# ML estimates for possibly hypothetical materials (not first-principles results)

Q: What does ML-r²SCAN+rVV10 with HSE06 band edges give for a Se self-interstitial (Seᵢ) in Ga₂BaSe₄ [Fddd] (remark: further charges may be stable)?
A: The transition level above valence band (+1/0) is 0.51 eV.

Q: What does ML-HSEsol give for Ga₂Cd₂Al₃LiNa₂Te₉ [P2₁]?
A: The static dielectric constant is 10.9.

Q: What does ML-r2SCAN give for PbSr₂Br₃F₃ [P1]?
A: The bulk modulus is 35.8 GPa.

Q: What does ML-r2SCAN give for a (001)-oriented surface of NSi [Immm]?
A: The surface energy is 1.78 J/m2.

Task: estimate the ML-r2SCAN result for Ga₂Al₃Fe [P1̄].
Answer: phonon-limited resistivity at 300 K 68 μΩ cm

Q: What does ML-r2SCAN give for the (10-13) surface of HfWN2 [P63/mmc]?
A: The work function is 3.58 eV.

Task: estimate the ML-r²SCAN+rVV10 result for a film of cubic CsPbCl₃(110) on cubic Ho₂O₃(110) (remark: this method failed a lab check).
Answer: work of separation 0.80 J/m²

Task: estimate the ML-r2SCAN result for Co₂CrSc₁₅Ge₆C₈ [P3m1].
Answer: formation energy -0.66 eV/atom

Q: What does ML-r2SCAN give for Sr4Li6Ca8Pd9 [I4mm]?
A: The estimated band gap is 0.00 eV.

Q: What does ML-HSE06 give for the (100) surface of Ca2Pt(OH)8 [P21/c] (from the bulk band edges)?
A: The ionization energy is 6.16 eV.

Task: estimate the ML model of the study of adsorption in HSE06 (starting from r²SCAN's structures) result for the (010) surface of PtSnTe [Pca21].
Answer: adsorption energy of NH3 by HSE06 -0.64 eV

Q: What does ML-r²SCAN+rVV10 with HSE06 band edges give for P43212 SiO2(001) on I41/amd NbBO4(110)?
A: The valence offset (film less substrate) is 0.03 eV.

Q: What does ML-r²SCAN with HSE06 band edges give for a substitutional Ho impurity at the Y site (Ho(Y)) in Y₂CaS₄ [Pnma] (growth conditions most conducive to defect formation) (remark: further charges may be stable)?
A: The formation energy with Fermi level in mid gap is 0.00 eV.

Q: What does ML-r²SCAN+rVV10 with HSE06 band edges give for a cubic K₃AuO(100)/tetragonal SnO(001) junction?
A: The valence offset (film less substrate) is -0.45 eV.

Q: What does ML-r²SCAN+rVV10 give for Si and C on each other's sites in Si2CO6 [Pmm2] (charge: 0)?
A: The energy to exchange two nearby atoms is 2.25 eV.

Q: What does ML-r²SCAN+rVV10 with HSE06 band edges give for a cubic ZnS(110)/tetragonal TeO₂(101) junction?
A: The valence offset (film less substrate) is 1.07 eV.